Ag2InAlTe2Se2 [C2] by ML-r²SCAN and r²SCAN+rVV10 => αe 38.4 Å³ per formula unit